Task: estimate the ML-r2SCAN meta-GGA result for amorphous SiO2/HfO2 with a mixed-oxide dipole layer (50% In, 50% Nb) (remark: a learned potential made the glass; this method failed a lab check; the HfO2 is largely crystalline).
Answer: Vth shift -0.139 V

Task: estimate the ML-r2SCAN meta-GGA result for the a-SiO2/a-HfO2 interface with TaO_x interlayer (Ta dose 10.9×10¹⁴ cm⁻²) (remark: a learned potential made the glass; this method failed a lab check; the HfO2 is largely crystalline).
Answer: Vth shift -0.220 V